## Zn3Pt3In (R-3m)
ML-DFT (r2SCAN) results
C_abs/V of a small sphere in water (700–1350 nm): 3.8 μm²/μm³

## MgPd12Ag3 (P4/mmm)
ML-DFT (r2SCAN) results
C_abs/V of a small sphere in water (700–1350 nm): 4.1 μm²/μm³